A neutral Si vacancy in MgSiN2 (Pna21) (Si-rich) was studied in ML-DFT-r2SCAN, where its defect formation energy equals 11.1 eV. Within ML-DFT-r2SCAN, a neutral vacancy on the ruthenium sublattice in MgO$_{3}$Ru (P6$_{3}$/mmc, No. 194) (ruthenium chemical potential at its upper limit) is found to have a defect formation energy of 2.9 eV. Within ML-DFT-r2SCAN, a neutral vacancy on the tellurium sublattice in Hf$_{6}$Rh$_{7}$Te$_{16}$ (Fm$\bar{3}$m, No. 225) (tellurium chemical potential at its upper limit) is found to have a defect formation energy of 2.3 eV. Within ML-DFT-r2SCAN, a neutral F vacancy in Ba2NF (Fd-3m) (F-rich) is found to have a defect formation energy of 6.1 eV. A neutral vacancy on the oxygen sublattice in As$_{3}$O$_{4}$Y$_{8}$ (C2/m, No. 12) (oxygen chemical potential at its upper limit) was studied in ML-DFT-r2SCAN, where its defect formation energy equals 6.4 eV. A neutral Ga vacancy in Mn4GaGeC2 (P-6m2) (Ga-rich) was studied in ML-DFT-r2SCAN, where its defect formation energy equals 1.5 eV. Within ML-DFT-r2SCAN, a neutral vacancy on the nitrogen sublattice in Hf$_{2}$InN$_{3}$Sc$_{2}$ (P6$_{3}$/mmc, No. 194) (nitrogen chemical potential at its upper limit) is found to have a defect formation energy of 4.5 eV. A neutral vacancy on the sulfur sublattice in ZnGa$_{2}$S$_{4}$ (zinc thiogallate) (I$\bar{4}$, No. 82) (sulfur chemical potential at its upper limit) was studied in ML-DFT-HSE06, where its defect formation energy equals 3.0 eV. A neutral Nb vacancy in HfNbNi2 (C2/m) (Nb-rich) was studied in ML-DFT-r2SCAN, where its defect formation energy equals 2.5 eV. Within ML-DFT-r2SCAN, a neutral vacancy on the lanthanum sublattice in IrLaSi$_{3}$ (I4mm, No. 107) (lanthanum chemical potential at its upper limit) is found to have a defect formation energy of 4.7 eV. A neutral vacancy on the bismuth sublattice in Bi$_{3}$Mo$_{2}$Ti$_{2}$ (C2/m, No. 12) (bismuth chemical potential at its upper limit) was studied in ML-DFT-r2SCAN, where its defect formation energy equals 1.8 eV. Within ML-DFT-r2SCAN, a neutral vacancy on the copper sublattice in AgCu$_{2}$O$_{4}$Sb (Pm, No. 6) (copper chemical potential at its upper limit) is found to have a defect formation energy of 0.4 eV. Within ML-DFT-HSE06, a neutral vacancy on the oxygen sublattice in MoNa$_{2}$O$_{6}$Se (R3, No. 146) (oxygen chemical potential at its upper limit) is found to have a defect formation energy of 2.5 eV. Neutral V_{Pt} in SmMg2Pt (No. 63) (platinum chemical potential at its upper limit) was studied in ML-DFT-r2SCAN, where its defect formation energy equals 3.3 eV. Within ML-DFT-r2SCAN, a neutral vacancy on the cobalt sublattice in Au$_{3}$CoLa$_{2}$ (Fmmm, No. 69) (cobalt chemical potential at its upper limit) is found to have a defect formation energy of 0.2 eV. A neutral O vacancy in Pb2TmSbO6 (C2/c) (O-rich) was studied in ML-DFT-r2SCAN, where its defect formation energy equals 3.8 eV. A neutral Ti vacancy in Ti6In5 (Ibam) (Ti-rich) was studied in ML-DFT-r2SCAN, where its defect formation energy equals 1.2 eV. Within ML-DFT-r2SCAN, a neutral vacancy on the sulfur sublattice in CoCuFrS$_{2}$ (I$\bar{4}$m2, No. 119) (sulfur chemical potential at its upper limit) is found to have a defect formation energy of 3.4 eV. A neutral S vacancy in YHg2AsS2 (P-3m1) (S-rich) was studied in ML-r2SCANh, where its defect formation energy equals 2.4 eV. A neutral Os vacancy in In5Os4Ag (P4/mmm) (Os-rich) was studied in ML-DFT-r2SCAN, where its defect formation energy equals -0.4 eV. Within ML-DFT-r2SCAN, a neutral vacancy on the carbon sublattice in CTaV (P4/nmm, No. 129) (carbon chemical potential at its upper limit) is found to have a defect formation energy of 2.8 eV. Within ML-DFT-r2SCAN, a neutral vacancy on the nitrogen sublattice in NSc$_{2}$Zr (P6$_{3}$/mmc, No. 194) (nitrogen chemical potential at its upper limit) is found to have a defect formation energy of 4.7 eV. Within ML-DFT-r2SCAN, a neutral vacancy on the sodium sublattice in NaAuO$_{2}$ (sodium aurate) (I4$_{1}$/amd, No. 141) (sodium chemical potential at its upper limit) is found to have a defect formation energy of 4.2 eV. A neutral vacancy on the oxygen sublattice in Cu$_{2}$La$_{3}$O$_{4}$Se$_{2}$ (I4/mmm, No. 139) (oxygen chemical potential at its upper limit) was studied in ML-DFT-r2SCAN, where its defect formation energy equals 4.5 eV. Within ML-DFT-r2SCAN, a neutral vacancy on the nitrogen sublattice in AgNO$_{3}$ (silver nitrate) (R3c, No. 161) (nitrogen chemical potential at its upper limit) is found to have a defect formation energy of 2.2 eV. Within ML-DFT-r2SCAN, a neutral vacancy on the tellurium sublattice in BiLi$_{5}$Te (P6$_{3}$/mmc, No. 194) (tellurium chemical potential at its upper limit) is found to have a defect formation energy of 4.2 eV. Within ML-DFT-r2SCAN, a neutral vacancy on the strontium sublattice in CaGeSr (P4/nmm, No. 129) (strontium chemical potential at its upper limit) is found to have a defect formation energy of 2.5 eV. Within ML-DFT-r2SCAN, a neutral Sr vacancy in Sr2CaB6O12 (P4/mmm) (Sr-rich) is found to have a defect formation energy of 11.2 eV. Within ML-DFT-r2SCAN, a neutral vacancy on the sulfur sublattice in Ba$_{3}$La$_{11}$S$_{7}$Sb$_{3}$Te$_{4}$ (C2, No. 5) (sulfur chemical potential at its upper limit) is found to have a defect formation energy of 5.1 eV. Within ML-DFT-r2SCAN, a neutral Ga vacancy in Y2Zn5Ga3 (P-4m2) (Ga-rich) is found to have a defect formation energy of 1.3 eV. Within ML-DFT-r2SCAN, a neutral vacancy on the silver sublattice in ordered AgGaS$_{0.5}$Se$_{1.5}$ (C2, No. 5) (silver chemical potential at its upper limit) is found to have a defect formation energy of 0.6 eV. Within ML-r2SCAN+rVV10, a neutral vacancy on the tellurium sublattice in ordered Mg$_{0.25}$Cd$_{0.75}$Te (I$\bar{4}$2m, No. 121) (tellurium chemical potential at its upper limit) is found to have a defect formation energy of 3.0 eV.